Within ML-r2SCAN shifted to the HSE06 gap, Mg2InBSe4 (space group I-4) is found to have an α_dir(589 nm) of 0.0 per μm.
Within ML-r2SCAN shifted to the HSE06 gap, gold rhodium fluoride (AuRhF6) (space group Pc) is found to have an α_dir(589 nm) of 35.8 per μm.
Within ML-r2SCAN shifted to the HSE06 gap, barium calcium tungstate (space group R-3) is found to have an α_dir(589 nm) of 0.0 per μm.
Within ML-r2SCAN+rVV10 shifted to the HSE06 gap, CsNaPH (space group P-1) is found to have an α_dir(589 nm) of 0.4 per μm.
potassium indium hafnium oxide (KInHfO4) (space group Aem2) was studied in ML-r2SCAN shifted to the HSE06 gap, where its α_dir(589 nm) equals 0.0 per μm.
Within ML-r2SCAN shifted to the HSE06 gap, Gd3YTm5BiO16 (space group R3) is found to have an α_dir(589 nm) of 0.0 per μm.
thallium zinc tin bromide (TlZnSnBr5) (space group C2/c) was studied in ML-r2SCAN+rVV10 shifted to the HSE06 gap, where its α_dir(589 nm) equals 0.0 per μm.
Na4Li2TaNbS8 (space group P-42m) was studied in ML-r2SCAN+rVV10 shifted to the HSE06 gap, where its α_dir(589 nm) equals 0.0 per μm.
LaHBr2 (space group R3m) was studied in ML-r2SCAN+rVV10 shifted to the HSE06 gap, where its α_dir(589 nm) equals 0.0 per μm.
C17H17N3O4 (space group P1) was studied in ML-r2SCAN+rVV10 shifted to the HSE06 gap, where its α_dir(589 nm) equals 0.0 per μm.
Within ML-r2SCAN shifted to the HSE06 gap, ZnMgSi2O6 (space group C2/c) is found to have an α_dir(589 nm) of 0.0 per μm.
Ti3Si7O20 (space group Cmmm) was studied in ML-r2SCAN shifted to the HSE06 gap, where its α_dir(589 nm) equals 0.0 per μm.
Within ML-r2SCAN shifted to the HSE06 gap, cesium magnesium bromide (space group Pm-3m) is found to have an α_dir(589 nm) of 0.0 per μm.
MgZn2Bi4Te8S (space group Cc) was studied in ML-r2SCAN+rVV10 shifted to the HSE06 gap, where its α_dir(589 nm) equals 30.6 per μm.
Within ML-r2SCAN shifted to the HSE06 gap + spin-orbit coupling, YGaPo2 (space group R-3m) is found to have an α_dir(589 nm) of 27.1 per μm.
Within ML-r2SCAN+rVV10 shifted to the HSE06 gap, TaTeCl9 (space group P-1) is found to have an α_dir(589 nm) of 0.0 per μm.
Within ML-r2SCAN shifted to the HSE06 gap, strontium niobium copper oxide (Sr14Nb7Cu3O36) (space group Cc) is found to have an α_dir(589 nm) of 2.4 per μm.
Within ML-r2SCAN shifted to the HSE06 gap, potassium iridium fluoride (K3IrF6) (space group P2_1/c) is found to have an α_dir(589 nm) of 0.0 per μm.
CsPrP4O12 (space group P2_1/c) was studied in ML-r2SCAN shifted to the HSE06 gap, where its α_dir(589 nm) equals 0.0 per μm.
rubidium silver selenide (Rb3AgSe2) (space group R-3c) was studied in ML-r2SCAN+rVV10 shifted to the HSE06 gap, where its α_dir(589 nm) equals 0.0 per μm.
Ca3CoCr4O10 (space group Pca21) was studied in ML-r2SCAN+U shifted to the HSE06 gap, where its α_dir(589 nm) equals 0.0 per μm.
Within ML-r2SCAN shifted to the HSE06 gap, barium zinc phosphide (BaZn2P2) (space group P-3m1) is found to have an α_dir(589 nm) of 3.1 per μm.
BiSr3GaO6 (space group R3m) was studied in ML-r2SCAN shifted to the HSE06 gap, where its α_dir(589 nm) equals 0.0 per μm.
TlAg2SbCl6 (space group R3) was studied in ML-r2SCAN+rVV10 shifted to the HSE06 gap, where its α_dir(589 nm) equals 0.0 per μm.
Fr2CuGe (space group Cmcm) was studied in ML-r2SCAN shifted to the HSE06 gap, where its α_dir(589 nm) equals 36.6 per μm.
Within ML-r2SCAN shifted to the HSE06 gap, NaSr8Ta3O15 (space group P63/m) is found to have an α_dir(589 nm) of 2.3 per μm.
aluminum scandium nitride (AlSc3N4) (space group P2/c) was studied in ML-r2SCAN shifted to the HSE06 gap, where its α_dir(589 nm) equals 0.8 per μm.
AsOF (space group P21/c) was studied in ML-r2SCAN+rVV10 shifted to the HSE06 gap, where its α_dir(589 nm) equals 0.0 per μm.
TlNiI3 (space group C2/c) was studied in ML-r2SCAN+U+rVV10 shifted to the HSE06 gap, where its α_dir(589 nm) equals 0.0 per μm.
thallium mercury indium iodide (TlHgInI2) (space group P2_1/m) was studied in ML-r2SCAN+rVV10 shifted to the HSE06 gap, where its α_dir(589 nm) equals 2.3 per μm.
lithium barium silver phosphide (LiBa2AgP2) (space group P-6m2) was studied in ML-r2SCAN+rVV10 shifted to the HSE06 gap, where its α_dir(589 nm) equals 9.5 per μm.
indium chromium oxide (InCrO3) (space group Cmc2_1) was studied in ML-r2SCAN+rVV10 shifted to the HSE06 gap, where its α_dir(589 nm) equals 0.0 per μm.